Surrogate-model predictions

[ML-estimated HSE06] hexagonal GaN, F_N substitution paired with substitutional Sr on the Ga sublattice: charge-neutral pair binding energy = 3.52 eV
[ML-HSE06] cubic AlAs, Cl interstitial next to a H_i interstitial: energy released by the reaction Cl_i(+1) + H_i(-1) → Cl_i–H_i(0) = 1.13 eV
[ML-HSE06] 2H-MoS2 (space group P63/mmc), first-neighbour pair formed by a vacancy on the Mo sublattice and the Fe_Mo substitutional defect: binding energy evaluated at the conduction band's bottom = 0.09 eV
[surrogate HSE06] CuAu-I ordered InGaAs2, nearest-neighbor pair of an In interstitial and substitutional Mo on the Ga sublattice, an ordered alloy: pair binding energy (Mo_Ga(0) + In_i(+1) + e⁻ → Mo_Ga–In_i(0)) = 0.65 eV